Machine-learning estimates, not calculations

{"compound": "theta-Al2O3", "space_group": "C2/m", "system": "C atom occupying an O site next to Si replacing an Al atom", "method": "ML-estimated HSE06", "remark": "shallow levels aren't counted", "+1/0 level, VBM-referenced [eV]": 2.8}
{"compound": "quartz-type GeO2", "system": "substitutional Cd on the Ge site as a nearest neighbour of Ca at a site normally held by Ge", "method": "ML-HSE06", "remark": "shallow levels aren't counted", "ε(0/-1) above the valence band maximum [eV]": 2.55}
{"compound": "TiO2", "space_group": "P42/mnm", "system": "Hf migration by the interstitial mechanism, rutile, charge +2", "method": "ML-r2SCAN", "activation energy for migration [eV]": 1.84}
{"compound": "h-BN", "space_group": "P63/mmc", "system": "Cl on N's site next to interstitial Ni", "method": "surrogate HSE06", "remark": "shallow levels aren't counted", "location of ε(0/-1) above the valence band edge [eV]": 4.66}
{"compound": "ZrO2", "space_group": "P21/c", "system": "N on interstitial sites [+1], monoclinic", "method": "estimated r2SCAN", "migration energy [eV]": 2.36}
{"compound": "3C-SiC", "space_group": "F-43m", "system": "single Pd atom replacing Si and substitutional P on the Si site on neighbouring sites", "method": "ML-HSE06", "remark": "shallow levels aren't counted", "thermodynamic charge transition level (0/-1) from the valence band [eV]": 1.59}
{"compound": "low quartz (SiO2)", "system": "nearest-neighbor pair of a Re_Si substitution and Ge at a Si site", "method": "ML-estimated HSE06", "equilibrium binding energy at the conduction band's bottom [eV]": 0.03}
{"compound": "diamond cubic Si", "space_group": "Fd-3m", "system": "interstitial C next to interstitial K", "method": "surrogate HSE06", "complex binding energy for total charge 0 [eV]": 1.1}
{"compound": "HfZrO4", "space_group": "Pc", "system": "Zr on Hf's site next to a vacancy of O, an ordered alloy", "method": "ML-predicted HSE06", "remark": "shallow levels aren't counted", "energy of the -2/-3 transition above the valence band top [eV]": 5.31}
{"compound": "C", "space_group": "Fd-3m", "system": "+1 state of Cr interstitial, diamond-cubic", "method": "estimated HSE06", "hopping barrier for long-range diffusion [eV]": 1.93}
{"compound": "GaN", "space_group": "P63mc", "system": "interstitial Se diffusion, wurtzite, charge 0", "method": "ML-r2SCAN", "rate-limiting migration barrier [eV]": 1.23}
{"compound": "zinc-blende ZnS", "space_group": "F-43m", "system": "substitutional Y on the Zn site directly beside Re on the Zn sublattice", "method": "ML-estimated HSE06", "remark": "shallow levels aren't counted", "transition level below conduction band (+1/0) [eV]": 0.83}